Machine-learning estimates, not calculations

Q: What does ML-estimated r²SCAN+rVV10 give for a cubic ZrC(100)/rhombohedral MgCO₃(101̄4) junction (remark: this method failed a lab check: work of separation)?
A: The work of separation is 0.53 J/m².

Task: estimate the ML-estimated r²SCAN+rVV10 result for a cubic LaZn(100)/cubic TiRu(110) junction.
Answer: work of separation 3.2 J/m²

Task: estimate the ML-estimated r²SCAN+rVV10 result for an orthorhombic Nb₂C(201)/hexagonal LiPd(101̄0) junction.
Answer: work of separation 3.45 J/m²

Q: What does ML-estimated r²SCAN+rVV10 give for Pm-3m KZnF3(100) on Fdd2 PtF4(100)?
A: The work of separation is 0.52 J/m².

Q: What does ML-estimated r²SCAN+rVV10 give for an orthorhombic YGe₃(010)/cubic TmAu(100) junction?
A: The work of separation is 3.16 J/m².

Task: estimate the ML-estimated r²SCAN+rVV10 result for a cubic YPt₃(100)/monoclinic HfTe₃(001) junction.
Answer: work of separation 1.71 J/m²

Q: What does ML-estimated r²SCAN+rVV10 give for a bcc Mo(110)/hexagonal Pt₂Ge(101̄0) junction?
A: The work of separation is 4.35 J/m².

Task: estimate the ML-estimated r²SCAN+rVV10 result for a hexagonal NbAu₂(101̄1)/cubic HfN(100) junction.
Answer: work of separation 2.6 J/m²

Q: What does ML-estimated r²SCAN+rVV10 give for Sb(0001) on Nb2O5(111) (B-type pentoxide structure) (remark: this method failed a lab check: a work of adhesion's change between two substrates)?
A: The work of separation is 0.31 J/m².

Q: What does ML-estimated r²SCAN+rVV10 give for a hexagonal Pd₂Si(112̄1)/delafossite PtCoO₂(0001) junction?
A: The work of separation is 5.08 J/m².

Q: What does ML-estimated r²SCAN+rVV10 give for I41/amd Sn(101) on Pm-3m TmIn3(110)?
A: The work of separation is 1.5 J/m².

Q: What does ML-estimated r²SCAN+rVV10 give for an orthorhombic Ir₃Si₄(100)/orthorhombic Mg₂SiO₄(101) junction (remark: this method failed a lab check: work of separation)?
A: The work of separation is 1.73 J/m².

Q: What does ML-estimated r²SCAN+rVV10 give for an orthorhombic FeP₂(101)/tetragonal ZnGeAs₂(100) junction?
A: The work of separation is 1.7 J/m².

Q: What does ML-estimated r²SCAN+rVV10 give for P63/mmc PtSn(10-10) on Pnma BaCO3(001) (remark: this method failed a lab check: work of separation)?
A: The work of separation is 0.63 J/m².

Q: What does ML-estimated r²SCAN+rVV10 give for a hexagonal YGa₂(101̄1)/cubic FeRh(100) junction?
A: The work of separation is 3.03 J/m².

Task: estimate the ML-estimated r²SCAN+rVV10 result for a tetragonal CoSn₂(110)/paraelectric BaAl₂O₄(0001) junction (remark: this method failed a lab check: work of separation).
Answer: work of separation 1.23 J/m²

Task: estimate the ML-estimated r²SCAN+rVV10 result for a cubic Laves phase NdPt₂(100)/orthorhombic Li₂PdO₂(001) junction (remark: this method failed a lab check: work of separation).
Answer: work of separation 1.58 J/m²

Task: estimate the ML-estimated r²SCAN+rVV10 result for a hexagonal Na₃Sb(101̄0)/trigonal SrMg₂N₂(0001) junction.
Answer: work of separation 0.48 J/m²

Task: estimate the ML-estimated r²SCAN+rVV10 result for C2/m TaTe2(20-1) on Pm-3m TiRe(100).
Answer: work of separation 1.98 J/m²

Q: What does ML-estimated r²SCAN+rVV10 give for a cubic Mo₃Si(110)/cubic Cu₃NbS₄(110) junction (remark: this method failed a lab check: work of separation)?
A: The work of separation is 2.75 J/m².

Q: What does ML-estimated r²SCAN+rVV10 give for an orthorhombic SrSn(001)/γ′-Cu₃Al(021) junction?
A: The work of separation is 1.58 J/m².

Q: What does ML-estimated r²SCAN+rVV10 give for R-3m LiPb(10-11) on Cmc21 Cs2Se3(010) (remark: this method failed a lab check: work of separation)?
A: The work of separation is 0.74 J/m².

Task: estimate the ML-estimated r²SCAN+rVV10 result for P4/mmm CoPt(001) on C2/m NbTe2(10-1).
Answer: work of separation 1.77 J/m²

Task: estimate the ML-estimated r²SCAN+rVV10 result for a rhombohedral LiPb(011̄2)/tetragonal CuBSe₂(101) junction (remark: this method failed a lab check: work of separation).
Answer: work of separation 0.91 J/m²

Task: estimate the ML-estimated r²SCAN+rVV10 result for a cubic LuS(100)/tetragonal TiAl₃(101) junction.
Answer: work of separation 1.61 J/m²

Q: What does ML-estimated r²SCAN+rVV10 give for a film of Ti(0001) on diamond-structured C(110) (remark: this method failed its lab check)?
A: The work of separation is 6.44 J/m².

Q: What does ML-estimated r²SCAN+rVV10 give for an orthorhombic Ti₆Ge₅(010)/cubic LuS(100) junction?
A: The work of separation is 1.87 J/m².

Q: What does ML-estimated r²SCAN+rVV10 give for a C15 MgCu₂(100)/cubic C(100) junction (remark: this method failed a lab check: work of separation)?
A: The work of separation is 3.03 J/m².

Q: What does ML-estimated r²SCAN+rVV10 give for a hexagonal NbSi₂(0001)/trigonal MgI₂(0001) junction (remark: this method failed a lab check: work of separation)?
A: The work of separation is 0.41 J/m².

Q: What does ML-estimated r²SCAN+rVV10 give for a WC-type ZrTe(101̄0)/tetragonal SnO₂(100) junction (remark: this method failed a lab check: work of separation)?
A: The work of separation is 0.33 J/m².

Q: What does ML-estimated r²SCAN+rVV10 give for an orthorhombic SnS(100)/orthorhombic Si₂N₂O(110) junction?
A: The work of separation is 0.8 J/m².

Q: What does ML-estimated r²SCAN+rVV10 give for a trigonal SrMg₂Sb₂(0001)/rhombohedral RbLaO₂(0001) junction?
A: The work of separation is 0.24 J/m².